ML-r2SCAN+rVV10 predicts that a stack of two Mo₆AgSe₆ monolayers (remark: this method failed a lab check) has a reversible work of separation per unit interface area of 0.36 J/m².
ML-r2SCAN+rVV10 predicts that a stack of two Mo₃RhMn₈ monolayers (remark: this method failed a lab check) has a reversible work of separation per unit interface area of 0.40 J/m².
ML-r2SCAN+rVV10 predicts that a stack of two Hf₅P₂S₄ monolayers (remark: this method failed a lab check) has a reversible work of separation per unit interface area of 0.39 J/m².
ML-r2SCAN+rVV10 predicts that bilayer CuS (remark: this method failed a lab check) has a reversible work of separation per unit interface area of 0.38 J/m².
ML-r2SCAN+rVV10 predicts that a stack of two Al₂Ge₄O₁₁ monolayers (remark: this method failed a lab check) has a reversible work of separation per unit interface area of 0.33 J/m².
ML-r2SCAN+rVV10 gives a stack of two BiCl₃ monolayers (remark: this method failed a lab check) a reversible work of separation per unit interface area of 0.19 J/m².
ML-r2SCAN+rVV10 gives a stack of two Na₂Sn(OH)₆ monolayers (remark: this method failed a lab check) a reversible work of separation per unit interface area of 0.43 J/m².
ML-r2SCAN+rVV10 gives a stack of two VTe monolayers (remark: this method failed a lab check) a reversible work of separation per unit interface area of 0.35 J/m².
ML-r2SCAN+rVV10 predicts that a stack of two NbFeTe₃ monolayers (remark: this method failed a lab check) has a reversible work of separation per unit interface area of 0.34 J/m².
ML-r2SCAN+rVV10 predicts that bilayer CuC2S2O6F6 (remark: this method failed a lab check) has a reversible work of separation per unit interface area of 0.16 J/m².
ML-r2SCAN+rVV10 gives a stack of two Mg₂Al₂Te₅ monolayers (remark: this method failed a lab check) a reversible work of separation per unit interface area of 0.23 J/m².
ML-r2SCAN+rVV10 predicts that a stack of two V₂S monolayers (remark: this method failed a lab check) has a reversible work of separation per unit interface area of 0.52 J/m².
ML-r2SCAN+rVV10 gives a stack of two Bi₂Se₂Te monolayers (remark: this method failed a lab check) a reversible work of separation per unit interface area of 0.29 J/m².
ML-r2SCAN+rVV10 gives a stack of two SnBi₂Te₂S₂ monolayers (remark: this method failed a lab check) a reversible work of separation per unit interface area of 0.29 J/m².
ML-r2SCAN+rVV10 gives bilayer Ta3RhSe8 (remark: this method failed a lab check) a reversible work of separation per unit interface area of 0.34 J/m².
ML-r2SCAN+rVV10 gives bilayer CuIn2S4 (remark: this method failed a lab check) a reversible work of separation per unit interface area of 0.38 J/m².
ML-r2SCAN+rVV10 predicts that bilayer PdTe3 (remark: this method failed a lab check) has a reversible work of separation per unit interface area of 0.57 J/m².
ML-r2SCAN+rVV10 predicts that a stack of two CdI₂O₆ monolayers (remark: this method failed a lab check) has a reversible work of separation per unit interface area of 0.79 J/m².
ML-r2SCAN+rVV10 predicts that bilayer SnPFO3 (remark: this method failed a lab check) has a reversible work of separation per unit interface area of 0.32 J/m².
ML-r2SCAN+rVV10 predicts that a stack of two NbCoSe₄ monolayers (remark: this method failed a lab check) has a reversible work of separation per unit interface area of 0.36 J/m².
ML-r2SCAN+rVV10 gives a stack of two VAs₂I₂ monolayers (remark: this method failed a lab check) a reversible work of separation per unit interface area of 0.25 J/m².
ML-r2SCAN+rVV10 predicts that a stack of two CoSbS₃ monolayers (remark: this method failed a lab check) has a reversible work of separation per unit interface area of 0.41 J/m².
ML-r2SCAN+rVV10 gives bilayer As2S3 (remark: this method failed a lab check) a reversible work of separation per unit interface area of 0.26 J/m².
ML-r2SCAN+rVV10 predicts that bilayer Pd2AsTe2 (remark: this method failed a lab check) has a reversible work of separation per unit interface area of 0.52 J/m².
ML-r2SCAN+rVV10 gives a stack of two ZrSeS monolayers (remark: this method failed a lab check) a reversible work of separation per unit interface area of 0.28 J/m².
ML-r2SCAN+rVV10 gives a stack of two NiS₂ monolayers (remark: this method failed a lab check) a reversible work of separation per unit interface area of 0.45 J/m².
ML-r2SCAN+rVV10 gives bilayer LiNH3I (remark: this method failed a lab check) a reversible work of separation per unit interface area of 0.27 J/m².
ML-r2SCAN+rVV10 predicts that a stack of two Y₃Se₄ monolayers (remark: this method failed a lab check) has a reversible work of separation per unit interface area of 0.29 J/m².
ML-r2SCAN+rVV10 predicts that a stack of two ZrTeS monolayers (remark: this method failed a lab check) has a reversible work of separation per unit interface area of 0.28 J/m².
ML-r2SCAN+rVV10 gives a stack of two LuHCl monolayers (remark: this method failed a lab check) a reversible work of separation per unit interface area of 0.24 J/m².
ML-r2SCAN+rVV10 predicts that bilayer HfTiTe4 (remark: this method failed a lab check) has a reversible work of separation per unit interface area of 0.34 J/m².
ML-r2SCAN+rVV10 gives a stack of two CdGe₂O₂Cl₂ monolayers (remark: this method failed a lab check) a reversible work of separation per unit interface area of 0.30 J/m².